Properties predicted by machine learning for known or invented materials:

## β-Al₀.₂₅In₀.₂₅Ga₁.₅O₃/β-(AlₓGa₁₋ₓ)₂O₃ (x = 0.25) heterojunction, (2̄01) orientation, at the in-plane lattice constant of β-AlIn₀.₂₅Ga₀.₇₅O₃
an ML model of a dielectric-dependent hybrid+SOC results
remark: this method failed a lab check
electron barrier from the first layer into the second: 0.23 eV

## KₓAg₁₋ₓNbO₃ (x = 0.5)/AgTaₓSb₁₋ₓO₃ (x = 0.25) heterojunction, (001) orientation, at the in-plane lattice constant of SrTiO₃
an ML model of a dielectric-dependent hybrid+SOC results
remark: this method failed a lab check
electron barrier from the first layer into the second: -0.33 eV

## SrSnₓTi₁₋ₓO₃ (x = 0.25)/SrZrₓHf₁₋ₓO₃ (x = 0.75) heterojunction, (001) orientation, at the in-plane lattice constant of Ba₀.₅Ca₀.₅Zr₀.₅Hf₀.₅O₃
an ML model of a dielectric-dependent hybrid+SOC results
remark: this method failed a lab check
electron barrier from the first layer into the second: 1.84 eV

## KₓNa₁₋ₓTaO₃ (x = 0.5)/KTaₓNb₁₋ₓO₃ (x = 0.25) heterojunction, (001) orientation, at the in-plane lattice constant of LaScO₃
an ML model of a dielectric-dependent hybrid+SOC results
remark: this method failed a lab check
electron barrier from the first layer into the second: -0.65 eV

## potassium tantalate/LaAlₓSc₁₋ₓO₃ (x = 0.5) heterojunction, (001) orientation, at the in-plane lattice constant of NdScO₃
an ML model of a dielectric-dependent hybrid+SOC results
remark: this method failed a lab check
electron barrier from the first layer into the second: 2.58 eV

## Sr₀.₅Pb₀.₅Sn₀.₅Ti₀.₅O₃/lanthanum scandate heterojunction, (001) orientation, at the in-plane lattice constant of SrTiO₃
an ML model of a dielectric-dependent hybrid+SOC results
remark: this method failed a lab check
electron barrier from the first layer into the second: 1.75 eV

## β-Al0.5Ga1.5O3/β-Al0.5In0.25Ga1.25O3 on β-Al0.25Ga1.75O3(−201)
an ML model of a dielectric-dependent hybrid+SOC results
remark: this method failed a lab check
electron barrier from the first layer into the second: -0.09 eV

## BaₓPb₁₋ₓHfO₃ (x = 0.5)/lead metastannate heterojunction, (001) orientation, at the in-plane lattice constant of La₀.₅Bi₀.₅Al₀.₂₅In₀.₇₅O₃
an ML model of a dielectric-dependent hybrid+SOC results
remark: this method failed a lab check
electron barrier from the first layer into the second: -1.14 eV

## BaₓSr₁₋ₓHfO₃ (x = 0.5)/Y₀.₅Bi₀.₅Sc₀.₂₅Lu₀.₇₅O₃ heterojunction, (001) orientation, at the in-plane lattice constant of BaSnO₃
an ML model of a dielectric-dependent hybrid+SOC results
remark: this method failed a lab check
electron barrier from the first layer into the second: -0.37 eV

## YₓBi₁₋ₓInO₃ (x = 0.5)/bismuth indate heterojunction, (001) orientation, at the in-plane lattice constant of La₀.₅Y₀.₅Al₀.₂₅Sc₀.₇₅O₃
an ML model of a dielectric-dependent hybrid+SOC results
remark: this method failed a lab check
electron barrier from the first layer into the second: -0.57 eV

## β-In0.5Ga1.5O3/β-Al0.75In0.25GaO3 on β-Ga2O3(010)
an ML model of a dielectric-dependent hybrid+SOC results
remark: this method failed a lab check
electron barrier from the first layer into the second: 1.03 eV

## β-AlInₓGa₁₋ₓO₃ (x = 0.25)/β-Al₁.₂₅In₀.₅Ga₀.₂₅O₃ heterojunction, (2̄01) orientation, at the in-plane lattice constant of β-Ga₂O₃
an ML model of a dielectric-dependent hybrid+SOC results
remark: this method failed a lab check
electron barrier from the first layer into the second: 0.01 eV